{"compound": "CsInCl4", "space_group": "P2_1/c, no. 14", "system": "neutral missing indium atom (V_In), indium-rich environment", "method": "ML-r²SCAN+rVV10", "defect formation energy [eV]": 6.20}